Surrogate-model predictions

YGa<sub>2</sub> (10-11) covered by V<sub>3</sub>B<sub>2</sub> (110) was studied in ML-r2SCAN+rVV10, where its work of separation equals 3.4 J/m².

ErAuSn (110) covered by Co<sub>2</sub>FeAl (110) was studied in ML-r2SCAN+rVV10 (remark: this method failed a lab check: work of separation), where its work of separation equals 2.9 J/m².

Within ML-r2SCAN+rVV10, nickel (001)/MgB-terminated magnesium diboride (10−14) (aluminium diboride structure) (remark: this method has passed no lab check, and failed one on pairs that react) is found to have a work of separation of 3.7 J/m².

Within ML-r2SCAN+rVV10, aluminum (001)/ditungsten carbide (111) (ζ-Fe2N structure) (remark: this method has passed no lab check, and failed one on pairs that react) is found to have a work of separation of 3.2 J/m².

Pm-3m TlCl(110) on F-43m TbNiSb(100) was studied in ML-r2SCAN+rVV10, where its work of separation equals 0.9 J/m².

SrSn (010) covered by scandium monosulfide (100) was studied in ML-r2SCAN+rVV10, where its work of separation equals 0.6 J/m².

Within ML-r2SCAN+rVV10, germanium selenide (001) covered by tin monoxide (001) is found to have a work of separation of 0.3 J/m².

Pm-3n Mo3Ga(110) on Pm-3m LaPb3(110) was studied in ML-r2SCAN+rVV10, where its work of separation equals 3 J/m².

Within ML-r2SCAN+rVV10, silica (110) [I-42d] covered by hafnium diboride (11-20) (remark: this method failed a lab check: work of separation) is found to have a work of separation of 2.5 J/m².

Within ML-r2SCAN+rVV10, KTbS<sub>2</sub> (10-14) covered by indium (001) (remark: this method failed a lab check: work of separation) is found to have a work of separation of 0.5 J/m².

Within ML-r2SCAN+rVV10, GST (0001) covered by Sb<sub>2</sub>Te (0001) (remark: this method failed a lab check: work of separation) is found to have a work of separation of 0.4 J/m².

niobium (111) covered by LiTl (100) was studied in ML-r2SCAN+rVV10, where its work of separation equals 2.3 J/m².

Within ML-r2SCAN+rVV10, strontium hydride chloride (001) covered by Ba<sub>2</sub>NF (10-14) is found to have a work of separation of 0.4 J/m².